# Approximate values from a learned model for materials that may not exist

InTe3Y (Cmc2_1, #36), point defect F_Te
functional: ML-r²SCAN+rVV10 with HSE06 band edges
remark: further charges may be stable
charge-state transition level (0/1+) referenced to the VBM: 0.53 eV

defect chalcopyrite Al2Te4Zn, point defect Co_Al
functional: ML-hybrid DFT (HSE06)
remark: further charges may be stable
charge-state transition level (0/1+) referenced to the VBM: 0.01 eV

PbS (Fm-3m, #225), point defect H_S
functional: ML-r²SCAN+rVV10 with HSE06 band edges
remark: further charges may be stable
charge-state transition level (0/1+) referenced to the VBM: 0.65 eV

Ti2Ir2BiAs (Pm), Si on As's site
functional: ML-DD-RSH-CAM
remark: further charges may be stable
charge-state transition level (0/1+) referenced to the VBM: 0.01 eV

CHf2N4 (P-3m1, #164), point defect Mg_Hf
functional: ML-hybrid DFT (HSE06)
remark: further charges may be stable
charge-state transition level (0/1+) referenced to the VBM: 0.39 eV

Ca3In2O6 (Pmc2_1, #26), point defect Au_Ca
functional: ML-DD-RSH-CAM
remark: further charges may be stable
charge-state transition level (0/1+) referenced to the VBM: 2.66 eV

HfHg2O4 (Fddd, #70), point defect V_Hf
functional: ML-r²SCAN+rVV10 with HSE06 band edges
remark: further charges may be stable
charge-state transition level (0/1+) referenced to the VBM: 1.02 eV

LaTl3B4Se3O9 (R32), interstitial B
functional: ML-r²SCAN with HSE06 band edges
remark: further charges may be stable
charge-state transition level (0/1+) referenced to the VBM: 1.93 eV

Be3CaPt3S7 (R-3m, #166), vanadium-on-Be substitution
functional: ML-DD-RSH-CAM
remark: further charges may be stable
charge-state transition level (0/1+) referenced to the VBM: 0.86 eV

KTe3 (Cm, #8), point defect P_Te
functional: ML-hybrid DFT (HSE06)
remark: further charges may be stable
charge-state transition level (0/1+) referenced to the VBM: 0.15 eV

OSZn2 (I-42d, #122), point defect Cl_O
functional: ML-r²SCAN with HSE06 band edges
remark: further charges may be stable
charge-state transition level (0/1+) referenced to the VBM: 2.56 eV

Sc3Se6Y (P2_1/m, #11), point defect Zr_Sc
functional: ML-hybrid DFT (HSE06)
remark: further charges may be stable
charge-state transition level (0/1+) referenced to the VBM: 1.14 eV